# Properties predicted by machine learning for materials that may not exist (not first-principles results)

[ML-r2SCAN] CaIr2RhSi2 (space group Imma): intraband plasma frequency = 4.33 eV
[ML-r2SCAN] Co₄AsP₃ (space group P2₁/m): intraband plasma frequency = 3.58 eV
[ML-r2SCAN] Sr₈Ag₂In (space group C2/m): intraband plasma frequency = 1.88 eV
[ML-r2SCAN] PuHf₉Fe₁₂Ge₁₄ (space group Pnma): intraband plasma frequency = 1.40 eV
[ML-r2SCAN] Gd2PtGe2 (space group C2/m): intraband plasma frequency = 2.44 eV
[ML-r2SCAN] Ag₃Co₄Si₁₆ (space group I4/mmm): intraband plasma frequency = 3.64 eV
[ML-r2SCAN] Sc₄VSi₆ (space group Cmmm): intraband plasma frequency = 2.23 eV
[ML-r2SCAN] Y₃InSnO (space group C2): intraband plasma frequency = 1.59 eV
[ML-r²SCAN+U] CaPr₂Mn₃O₉ (space group P3̄c1): intraband plasma frequency = 2.69 eV
[ML-r2SCAN] SrTh₃₁ZrZnPt₆ (space group P4/mmm): intraband plasma frequency = 3.06 eV
[ML-r2SCAN] Zr₅AuW₃ (space group P3m1): intraband plasma frequency = 3.36 eV
[ML-r²SCAN+rVV10] CuMgNiCoSe₄ (space group P3m1): intraband plasma frequency = 1.81 eV
[ML-r2SCAN] TaW₄Mo₅ (space group P4/mmm): intraband plasma frequency = 6.65 eV
[ML-r²SCAN+rVV10, from the Fermi surface] Ti₆MnTe₂ (space group P6̄2m): ⟨ωp⟩ = 2.30 eV
[ML-r2SCAN] CaMgPt₂Al₂ (space group P3̄m1): intraband plasma frequency = 6.00 eV
[ML-r2SCAN] BaAl₂ZnAs₂ (space group Cmmm): intraband plasma frequency = 2.41 eV
[ML-r2SCAN] La2N (space group C2/m): intraband plasma frequency = 2.52 eV
[ML-r2SCAN] Mg₃Pd₂Ga (space group P4/mmm): intraband plasma frequency = 6.93 eV
[ML-r2SCAN] Ag4BiO3 (space group Cmmm): intraband plasma frequency = 2.54 eV
[ML-r2SCAN] InZr₂Te₄ (space group P2/m): intraband plasma frequency = 2.65 eV
[ML-r2SCAN] Ag3IrI2F6 (space group C2/m): intraband plasma frequency = 1.31 eV
[ML-r2SCAN] CaRhSb (space group Pnma): intraband plasma frequency = 3.57 eV
[ML-r2SCAN] CaLaY₄Ga₂ (space group P6̄m2): intraband plasma frequency = 1.82 eV
[ML-r2SCAN] CaLaRh₂Al₄ (space group Amm2): intraband plasma frequency = 3.79 eV